Predictions of a model fitted to DFT for real and hypothetical materials

We ran ML-r2SCAN+rVV10 on non-crystalline B25.1Si7.9Te4.5O62.5 (remark: a learned potential made the glass) and found that its formation energy is -2.4 eV/atom.

When non-crystalline lanthanum-tellurium-selenium-sulfur (10 at.% La, 8 at.% Te, 36 at.% Se and 46 at.% S) is calculated with ML-r2SCAN+rVV10 (remark: a learned potential made the glass), the formation energy is -0.2 eV/atom.

We ran ML-r2SCAN+rVV10 on non-crystalline nickel-nitrogen (76 at.% Ni and 24 at.% N, mass density 2.424 g cm⁻³) (remark: a learned potential made the glass) and found that its formation energy is 0.3 eV/atom.

When non-crystalline Ti20.2Si11.3Ba2.7O65.8 is calculated with ML-r2SCAN+rVV10 (remark: a learned potential made the glass), the formation energy is -3.2 eV/atom.

When non-crystalline Zr30.4La4.1O62.2N3.3 is calculated with ML-r2SCAN+rVV10 (remark: a learned potential made the glass), the formation energy is -3.6 eV/atom.

When amorphous Bi60Ti20Ge14Sn6 oxide is calculated with ML-r2SCAN+rVV10 (remark: a learned potential made the glass), the formation energy is -1.9 eV/atom.

When amorphous copper-niobium-silicon (35 at.% Cu, 26 at.% Nb and 39 at.% Si) is calculated with ML-r2SCAN (remark: a learned potential made the glass), the formation energy is -0.2 eV/atom.

We ran ML-r2SCAN+rVV10 on non-crystalline In33Sn3.5Hf2.3O61.2 (remark: a learned potential made the glass) and found that its formation energy is -1.9 eV/atom.

When amorphous cobalt-gallium-boron-carbon (58 at.% Co, 7 at.% Ga, 29 at.% B and 6 at.% C) is calculated with ML-r2SCAN (remark: a learned potential made the glass), the formation energy is 0.0 eV/atom.

We ran ML-r2SCAN+rVV10 on non-crystalline tin-tellurium-selenium (11 at.% Sn, 60 at.% Te and 29 at.% Se) (remark: a learned potential made the glass) and found that its formation energy is 0.0 eV/atom.

We ran ML-r2SCAN+rVV10 on amorphous Zr75Hf25 oxynitride with 50% N (remark: a learned potential made the glass) and found that its formation energy is -2.6 eV/atom.

We ran ML-r2SCAN+rVV10 on non-crystalline Sc20.2Ge16.5O63.3 (remark: a learned potential made the glass) and found that its formation energy is -2.8 eV/atom.

When amorphous La47Zr32Al21 oxide is calculated with ML-r2SCAN+rVV10 (remark: a learned potential made the glass), the formation energy is -3.6 eV/atom.

When amorphous titanium-cobalt-boron (74 at.% Ti, 11 at.% Co and 15 at.% B) is calculated with ML-r2SCAN (remark: a learned potential made the glass), the formation energy is -0.1 eV/atom.

When non-crystalline IGZO (Zn:In:Ga = 48:34:18) is calculated with ML-r2SCAN+rVV10 (remark: a learned potential made the glass), the formation energy is -1.7 eV/atom.

We ran ML-r2SCAN on amorphous Co79Hf21 (remark: a learned potential made the glass) and found that its formation energy is -0.1 eV/atom.

We ran ML-r2SCAN+rVV10 on non-crystalline Ti27.3Nb3.9Ta1.3O67.5 (remark: a learned potential made the glass) and found that its formation energy is -3.2 eV/atom.

We ran ML-r2SCAN+rVV10 on non-crystalline Nb23.5La7O69.4 (remark: a learned potential made the glass) and found that its formation energy is -3.1 eV/atom.

We ran ML-r2SCAN+rVV10 on amorphous Ta30As6Al64 (remark: a learned potential made the glass) and found that its formation energy is -0.1 eV/atom.

We ran ML-r2SCAN+rVV10 on non-crystalline Bi21.2Al18.8O60 (remark: a learned potential made the glass) and found that its formation energy is -2.2 eV/atom.

When amorphous Hf96Lu4 oxynitride with 48% N is calculated with ML-r2SCAN+rVV10 (remark: a learned potential made the glass), the formation energy is -2.7 eV/atom.

When amorphous Al53P24W23 oxide is calculated with ML-r2SCAN+rVV10 (remark: a learned potential made the glass), the formation energy is -2.7 eV/atom.

We ran ML-r2SCAN+rVV10 on amorphous Sn28Se72 (remark: a learned potential made the glass) and found that its formation energy is -0.2 eV/atom.

When amorphous aluminum-silver-boron (54 at.% Al, 23 at.% Ag and 23 at.% B) is calculated with ML-r2SCAN (remark: a learned potential made the glass), the formation energy is 0.1 eV/atom.

When non-crystalline barium-hydrogen (72 at.% Ba and 28 at.% H, mass density 1.967 g cm⁻³) is calculated with ML-r2SCAN+rVV10 (remark: a learned potential made the glass), the formation energy is -0.3 eV/atom.

We ran ML-r2SCAN+rVV10 on amorphous Si68N17H15 at 2.471 g/cm³ (remark: a learned potential made the glass) and found that its formation energy is -0.1 eV/atom.

We ran ML-r2SCAN+rVV10 on amorphous Si53H36N11 at 2.098 g/cm³ (remark: a learned potential made the glass) and found that its formation energy is 0.0 eV/atom.

When amorphous Y80Al20 oxide is calculated with ML-r2SCAN+rVV10 (remark: a learned potential made the glass), the formation energy is -3.7 eV/atom.

When non-crystalline Si24.8B8.8Al6.4O35.4N24.6 is calculated with ML-r2SCAN+rVV10 (remark: a learned potential made the glass), the formation energy is -2.1 eV/atom.

When non-crystalline Hf25Si6Ge2.3O66.7 is calculated with ML-r2SCAN+rVV10 (remark: a learned potential made the glass), the formation energy is -3.4 eV/atom.

When non-crystalline Al18.8Zr7.2Zn7.2B6.8O60 is calculated with ML-r2SCAN+rVV10 (remark: a learned potential made the glass), the formation energy is -2.9 eV/atom.

We ran ML-r2SCAN+rVV10 on non-crystalline In48.2O10.9N40.9 (remark: a learned potential made the glass) and found that its formation energy is -0.5 eV/atom.